Properties predicted by machine learning for known or invented materials (not simulated directly):

Task: estimate the ML-r2SCAN+rVV10 with HSE06 band edges result for interstitial Sb in K6Li3Al3InGaSb8 (space group P63/mmc) (remark: further charges may be stable).
Answer: transition level above valence band (+1/0) 0.39 eV